ML-r²SCAN gives Ti6NiAs2 (P-62m) an intensity reflection coefficient at 650 nm of 57 %.

ML-r²SCAN gives Mn2Ni2B3Rh (Fmmm) (remark: probably metallic, and in good metals electrons carry most of the heat) an amorphous limit of the lattice thermal conductivity of 1.8 W/m-K.

ML-r²SCAN+rVV10 gives Fr2Ag2HfSe4 (Fm-3m) a cohesive energy (E_coh) of 4.0 eV/atom.

ML-PBEsol gives Sr3ZnIn (Cmcm) an E of 37 GPa.

ML-r²SCAN predicts that Hf2ZrC3 (P-3m1) has a largest phonon DOS gap of 121 1/cm.

ML-r²SCAN predicts that Mg5Sn3Se (P63/mcm) has a ħω_p,min of 2.6 eV.

ML-r²SCAN predicts that the (141) surface of Sr3Si2As4 (P21/c) has a predicted band gap energy at the crystal face of 1.2 eV.

ML-r²SCAN predicts that ordered FeAs0.25P0.75 (Pmm2) has a C11 of 278 GPa.